Compound, Space group, Method, Surface energy γ [J m⁻²]
Al2Au2La(112), P4/nmm, ML-DFT (r2SCAN), 1.19
Nb3FeO9(100), P2_1/m, ML-DFT (r2SCAN), 0.66
Rh2Pt4Pd9Sn3Sr9(131), Cmcm, ML-r2SCAN+rVV10, 1.12
LiAl2AsCd4(230), Pmn2_1, ML-r2SCAN+rVV10, 0.71